Surrogate-model predictions

surrogate HSE06 predicts that interstitial Pd with charge +1 in rhombohedral LaAlO3 has a migration barrier of 1.79 eV. ML-r2SCAN gives migration of interstitial lutetium in In2O3 (space group Ia-3) (bixbyite, charge +3) a migration energy of 1.91 eV. surrogate HSE06 predicts that Sb on interstitial sites, q = -1 in zinc-blende AlAs has an activation energy for migration of 1.08 eV. surrogate r2SCAN predicts that interstitial Ge in the +2 charge state in TiO2 (anatase) has an energy barrier for diffusion (excluding formation) of 1.06 eV. ML-r2SCAN gives C-site Ca with an adjacent C vacancy in TiC (rock-salt) a migration barrier of 4.83 eV. ML-predicted r2SCAN predicts that Pt substituting C and migrating via a C vacancy in TaC (space group Fm-3m) (rock-salt) has a migration barrier of 4.09 eV. ML-predicted r2SCAN predicts that Ru in interstitial configuration in the +1 charge state in CdTe (space group F-43m) (zinc-blende) has a migration barrier of 0.66 eV. ML-estimated r2SCAN predicts that migration of interstitial W in SnO (space group P4/nmm) (tetragonal, charge +6) has a rate-limiting migration barrier of 1.58 eV.